Calculated results with some random noise added

{"formula": "wurtzite GaN", "case": "sulfur–manganese complex (SN–MnGa)", "xc": "approximate hybrid DFT (HSE06)", "transition level above valence band (+2/+1) [eV]": -0.22}
{"formula": "m-HfO2", "case": "sulfur–fluorine complex (SO–FO)", "xc": "approximate hybrid DFT (HSE06)", "remark": "a level of F_O–S_O may be missing", "binding energy (positive if they attract) (between neutral defects) [eV]": 0.48}